an ML model of a dielectric-dependent hybrid + SOC gives the β-Al₀.₂₅In₀.₅Ga₁.₂₅O₃/β-(AlₓGa₁₋ₓ)₂O₃ (x = 0.125) heterojunction (substrate: β-Lu₂O₃(2̄01)) (remark: this method failed a lab check) a valence band offset ΔE_v (positive if lower in β-Al₀.₂₅Ga₁.₇₅O₃) of 0.20 eV.
an ML model of a dielectric-dependent hybrid + SOC predicts that the β-(AlₓGa₁₋ₓ)₂O₃ (x = 0.75)/β-Al₁.₂₅In₀.₂₅Ga₀.₅O₃ heterojunction (substrate: β-Ga₂O₃(2̄01)) (remark: this method failed a lab check) has a valence band offset ΔE_v (positive if lower in β-Al₁.₂₅In₀.₂₅Ga₀.₅O₃) of -0.25 eV.
an ML model of a dielectric-dependent hybrid + SOC gives the SrₓPb₁₋ₓHfO₃ (x = 0.5)/LaAlₓY₁₋ₓO₃ (x = 0.5) heterojunction (substrate: PbZrO₃(001)) (remark: this method failed a lab check) a valence band offset ΔE_v (positive if lower in LaAl₀.₅Y₀.₅O₃) of 0.66 eV.
an ML model of a dielectric-dependent hybrid + SOC predicts that Ba0.5Sr0.5Hf0.75Ti0.25O3/KNbO3 on PrScO3(001) (remark: this method failed a lab check) has a valence band offset ΔE_v (positive if lower in KNbO₃) of -0.38 eV.
an ML model of a dielectric-dependent hybrid + SOC predicts that the Ba₀.₅Ca₀.₅Zr₀.₅Hf₀.₅O₃/BaSnO₃ heterojunction (substrate: SrTiO₃(001)) (remark: this method failed a lab check) has a valence band offset ΔE_v (positive if lower in BaSnO₃) of 0.27 eV.
an ML model of a dielectric-dependent hybrid + SOC predicts that the β-Al₀.₂₅In₀.₅Ga₁.₂₅O₃/β-(AlₓGa₁₋ₓ)₂O₃ (x = 0.75) heterojunction (substrate: β-Al₀.₇₅Ga₁.₂₅O₃(2̄01)) (remark: this method failed a lab check) has a valence band offset ΔE_v (positive if lower in β-Al₁.₅Ga₀.₅O₃) of 0.84 eV.
an ML model of a dielectric-dependent hybrid + SOC gives the Sr₀.₅Pb₀.₅Zr₀.₇₅Ti₀.₂₅O₃/KTaO₃ heterojunction (substrate: Ba₀.₅Sr₀.₅TiO₃(001)) (remark: this method failed a lab check) a valence band offset ΔE_v (positive if lower in KTaO₃) of 1.16 eV.
an ML model of a dielectric-dependent hybrid + SOC predicts that the β-Al₀.₂₅In₀.₅Ga₁.₂₅O₃/β-AlGaO₃ heterojunction (substrate: β-Al₀.₂₅Ga₁.₇₅O₃(001)) (remark: this method failed a lab check) has a valence band offset ΔE_v (positive if lower in β-AlGaO₃) of 0.34 eV.
an ML model of a dielectric-dependent hybrid + SOC gives the KₓNa₁₋ₓTaO₃ (x = 0.5)/SrSnO₃ heterojunction (substrate: PrScO₃(001)) (remark: this method failed a lab check) a valence band offset ΔE_v (positive if lower in SrSnO₃) of 0.53 eV.
an ML model of a dielectric-dependent hybrid + SOC predicts that the SrHfO₃/BaZrₓTi₁₋ₓO₃ (x = 0.75) heterojunction (substrate: SrHfO₃(001)) (remark: this method failed a lab check) has a valence band offset ΔE_v (positive if lower in BaZr₀.₇₅Ti₀.₂₅O₃) of -0.34 eV.
an ML model of a dielectric-dependent hybrid + SOC predicts that the β-Ga₂O₃/β-(AlₓGa₁₋ₓ)₂O₃ (x = 0.75) heterojunction (substrate: β-AlIn₀.₅Ga₀.₅O₃(010)) (remark: this method failed a lab check) has a valence band offset ΔE_v (positive if lower in β-Al₁.₅Ga₀.₅O₃) of 0.16 eV.
an ML model of a dielectric-dependent hybrid + SOC predicts that the PbZrₓTi₁₋ₓO₃ (x = 0.25)/Ba₀.₅Sr₀.₅Zr₀.₂₅Hf₀.₇₅O₃ heterojunction (substrate: AgNbO₃(001)) (remark: this method failed a lab check) has a valence band offset ΔE_v (positive if lower in Ba₀.₅Sr₀.₅Zr₀.₂₅Hf₀.₇₅O₃) of 1.38 eV.